Crystal; Functional; Remark; Result
amorphous Ge27Se6Te67; ML-r2SCAN+D3; a learned potential made the glass; predicted E_gap (excl. tail states) 0.94 eV
melt-quenched amorphous YSiScOx (Y:Si:Sc = 60:20:20); ML-HSE06; a learned potential made the glass; predicted bandgap with tail states 5.28 eV
melt-quenched amorphous Ga–Ge–Si–Te (5 at.% Ga, 37 at.% Ge, 23 at.% Si and 35 at.% Te); ML-r2SCAN+D3; a learned potential made the glass; predicted E_gap (excl. tail states) 1.17 eV
melt-quenched amorphous Ge–Sb–S (20 at.% Ge, 23 at.% Sb and 57 at.% S); ML-r2SCAN+D3; a learned potential made the glass; predicted E_gap (excl. tail states) 1.86 eV
melt-quenched amorphous MgTiYSiOx (Mg:Ti:Y:Si = 63:22:8:7); ML-r2SCAN; a learned potential made the glass; predicted bandgap with tail states 3.42 eV
melt-quenched amorphous Ga–Si–Te–Se (19 at.% Ga, 32 at.% Si, 27 at.% Te and 22 at.% Se); ML-HSE06; a learned potential made the glass; predicted E_gap (excl. tail states) 2.01 eV
melt-quenched amorphous AlYSiCaOx (Al:Y:Si:Ca = 46:40:7:7); ML-HSE06; a learned potential made the glass; predicted bandgap with tail states 5.23 eV
amorphous Ge26Sb14Se60; ML-r2SCAN+D3; a learned potential made the glass; predicted E_gap (excl. tail states) 1.62 eV